Estimates for ideal, clean interfaces

a TaIr3(111) [Pm-3m]/Nb2GaC(0001) [P6_3/mmc] stack was studied in ML-predicted r2SCAN+rVV10, where its interfacial work of separation equals 5.77 J m⁻². a Ti(10-10) [P6_3/mmc]/PtAl(100) [P2_13] stack was studied in ML-predicted r2SCAN+rVV10, where its interfacial work of separation equals 3.92 J m⁻².